Approximate values: calculated results with some random noise added.

According to approximate hybrid DFT (HSE06), the interface segregation energy with respect to a bulk-like site in In0.25Ga0.75As for Cu as an interstitial at the interface of In0.25Ga0.75As on GaAs(001) (1.56×10¹⁴ per cm²) equals 0.2 eV.
The highest saddle-point energy for solute jumps that approximate DFT (r2SCAN) assigns to C migration by the vacancy mechanism in Al2O3 (C2/m, θ-phase, on O's site, paired with a vacancy of O, charge -2) (remark: At the highest saddle the closed shell isn't the lowest electronic state) is about 2.4 eV.
For tetragonal WO3 (001) covered by orthorhombic CoAsS (010), the conduction band offset (film relative to the substrate) expected from approximate r2SCAN+rVV10 with HSE06 band edges is 1.7 eV.
The p-type barrier height for the ErAs/Si (110) metal-semiconductor junction (remark: this method failed its lab check; 4f levels left out), according to approximate r2SCAN with HSE06 band edges, is 1.07 eV.
At the approximate hybrid DFT (HSE06) level, the pair binding energy (O_{N}^{+1} + V_{N}^{-1} -> (O_{N}-V_{N})^{0}, positive means attraction) for a nitrogen vacancy next to an oxygen-on-nitrogen substitution in beta-Si3N4 is 1.37 eV.
Method: approximate hybrid DFT (HSE06); property: metastable (-2/-1) charge transition level above the VBM; structure: Ge on Y's site next to a vacancy of Y in cubic Y2O3 (Ia-3); value: 2.0 eV.
